- PtCuGe$_{24}$Si$_{32}$P$_{6}$ in P1, triclinic, Ge and Si on each other's sites, charge: 0: ML-r²SCAN swap energy ΔE$_{swap}$ for two nearby atoms -0.3 eV
- amorphous Si$_{0.67}$Al$_{0.33}$O$_{1.055}$N$_{0.52}$: ML-r²SCAN with HSE06's shift (remark: a learned potential made the glass; this method failed a lab check) predicted Tauc gap 5.5 eV